crystal & symmetry & case & functional & remark & result \\
\hline
orthorhombic N$_3$SnO & Cmcm & - & ML-r2SCAN & - & Debye velocity 3.1 km s⁻¹ \\
cubic Ta$_3$Hf & Fm$\bar{3}$m & - & ML-r2SCAN & - & absorptive part ε$_2$ of the complex permittivity for 633 nm light 7 \\
trigonal CdWScPSe$_2$ & P3m1 & - & ML-r2SCAN+rVV10 & - & net magnetization 0.00 μ_B/atom \\
monoclinic Fr$_2$ZrS$_3$ & P2$_1$/m & - & ML-r2SCAN+rVV10 and r2SCAN & - & electron polaron mass 2.6 m0 \\
CuZn(110) on top of CaO(110) & - & - & ML-r2SCAN+rVV10 & this method failed a lab check & interfacial work of adhesion (bounded above by 2γ of the metal) 1.5 J/m2 \\
orthorhombic MnBCl$_4$ & Pmmm & - & ML-r2SCAN & - & vibrational Helmholtz free energy at 1000 K -364 meV per atom \\
CaMg18Pd9Pt7 & P3 & - & ML-r2SCAN & - & lowest principal unscreened plasma frequency 4.4 eV \\
cubic RaGa$_4$Ge$_2$N$_8$ & Fd$\bar{3}$m & - & ML-r2SCAN shifted to the HSE06 gap & - & α$_{dir}$(589 nm) 0 per μm \\
HoCrTeO6 & P-31c & - & ML-r2SCAN+U & 4f levels left out & estimated minimum direct energy gap 3.3 eV \\
tetragonal TiMnRhPt & I$\bar{4}$m2 & - & ML-r2SCAN & - & lowest principal unscreened plasma frequency 2.9 eV \\
tetragonal Rb$_2$ZrInAgS$_6$ & P4$_2$/mmc & - & ML-r2SCAN+rVV10 shifted to the HSE06 gap & - & direct absorption onset at α = 1 μm⁻¹ 1.5 eV \\
orthorhombic BaMg$_5$Cu$_2$ & Immm & - & ML-r2SCAN & - & imaginary part of the dielectric constant due to interband transitions at 1 eV 32 \\
monoclinic C$_{10}$H$_9$BrO$_3$ & P2$_1$ & - & ML-r2SCAN + SOC & - & r2SCAN gap with SOC 3.2 eV \\
monoclinic Ca$_2$SiGe$_7$O$_{18}$ & C2 & - & ML-r2SCAN & - & band-gap shift per unit pressure 59 meV/GPa \\
monoclinic Sr$_2$LaY$_6$PaO$_{15}$ & Pc & - & ML-r2SCAN & - & m$_h$* (DOS) 5 m0 \\
rhombohedral ScCuAgRh$_9$ & R$\bar{3}$m & - & ML-r2SCAN & - & stiffness matrix element C$_{12}$ 168 GPa \\
Zr4VB6 & Cmmm & - & ML-r2SCAN & - & reflectance at 450 nm 46 % \\
orthorhombic Mg$_2$CoF$_6$ & Cmce & - & ML-r2SCAN+U & - & stiffness matrix element C$_{44}$ 53 GPa \\
orthorhombic Ti$_9$Hg$_5$Ge$_8$ & Cmmm & - & ML-r2SCAN & - & imaginary part of the dielectric constant due to interband transitions at 1 eV 34 \\
tetragonal ZrGaSi$_4$Ni$_{16}$Rh$_2$ & P4/mmm & - & ML-r2SCAN & - & density of states at the Fermi energy 0.59 per eV per atom \\
monoclinic Sr$_3$Co$_4$Al$_2$ & C2/m & - & ML-r2SCAN & - & RMS Fermi velocity 3.6 ×10⁵ m/s \\
cubic B$_3$CrS$_4$ & P$\bar{4}$3m & 300 K & ML-r2SCAN & - & heat-carrier mean free path (median) 152 nm \\
YNi2Al3 & P6/mmm & - & ML-r2SCAN & - & imaginary part of the dielectric constant due to interband transitions at 1.25 eV 17 \\
tetragonal Tl$_2$TeI$_2$Br$_4$ & I4/m & - & ML-r2SCAN+rVV10 & - & electron mass parallel to the c-axis 0.3 m0 \\